# Surrogate-model predictions for real and hypothetical materials (not calculations)

crystal, system, theory, remark, result
face-centered cubic platinum, isolated Fe solute atom, ML-DFT (r2SCAN), -, ΔH_sol (elemental solute reference) -1.4 eV
amorphous Y54Si46 oxide, -, ML-r²SCAN with HSE06's shift, a learned potential made the glass; this method failed a lab check, estimated Tauc gap 6.2 eV